diamond-type C(111) covered by Pd(111) | ML-r2SCAN+rVV10 with HSE06 band edges | ΦBn: 3.90 eV
MgWO4(−111) covered by Bi(0001) | ML-r2SCAN+rVV10 with HSE06 band edges | ΦBn: 0.57 eV